Estimated by a model fitted to DFT

Q: What does ML-estimated DFT-HSE06 give for the O–H complex (O_Si–Hᵢ) in c-Si?
A: The binding energy of the complex (neutral defects, positive means attraction) is 2.25 eV.

Task: estimate the surrogate DFT-r2SCAN result for interstitial Fe (Feᵢ) diffusion in monoclinic HfO₂ (P2₁/c) (doubly positive).
Answer: migration barrier 3.46 eV

Q: What does ML-estimated DFT-HSE06 give for the La–O complex (La_Zr–Oᵢ) in HfZrO₄ (Pc) (ordered mixed crystal) (remark: shallow levels aren't counted)?
A: The transition level (−1/+1) above E_v is 1.19 eV.

Task: estimate the ML-predicted DFT-HSE06 result for In on C's site next to interstitial H in 4H-SiC (P63mc) (remark: shallow levels aren't counted).
Answer: double donor level (+1/+2) below E_c 2.65 eV

Task: estimate the surrogate DFT-HSE06 result for the W–Cr complex (W_Zr–Crᵢ) in m-ZrO₂ (remark: shallow levels aren't counted).
Answer: double acceptor level (−2/−1) above E_v 4.83 eV

Task: estimate the estimated DFT-r2SCAN result for the La–vacancy pair moving on the C sublattice in diamond-cubic C (Fd3̄m) (doubly negative).
Answer: migration barrier 9.09 eV

Task: estimate the ML-predicted DFT-HSE06 result for the P–Ni complex (P_Ti–Niᵢ) in anatase (TiO₂) (remark: shallow levels aren't counted).
Answer: double donor level (+1/+2) above E_v 3.11 eV

Q: What does ML-DFT-HSE06 give for the S–Sn complex (S_O–Sn_Al) in θ-Al₂O₃ (C2/m)?
A: The binding energy of the complex (p-type limit, E_F = E_v, positive means attraction) is -1.25 eV.

Task: estimate the ML-predicted DFT-HSE06 result for the F–C complex (F_O–Cᵢ) in quartz (SiO₂) (P3₂21) (remark: shallow levels aren't counted).
Answer: triple donor level (+2/+3) above E_v 0.97 eV

Task: estimate the estimated DFT-HSE06 result for K on Ga's site next to Si on Ga's site in wurtzite GaN (P63mc).
Answer: binding energy of the complex (p-type limit, E_F = E_v, positive means attraction) 0.22 eV

Q: What does estimated DFT-HSE06 give for Br migration by the vacancy mechanism in GeO2 (P42/mnm) (rutile, on O's site, paired with a vacancy of O, charge +3)?
A: The migration barrier is 2.65 eV.

Task: estimate the surrogate DFT-HSE06 result for the Ca–F complex (Ca_B–F_N) in c-BN.
Answer: binding energy of the complex (Ca_B⁻¹ + F_N⁺¹ -> (Ca_B–F_N)⁰, positive means attraction) 3 eV

Q: What does ML-estimated DFT-r2SCAN give for the Cd–vacancy pair moving on the Ga sublattice in zinc-blende GaAs (F4̄3m) (net charge -4)?
A: The migration barrier is 2.03 eV.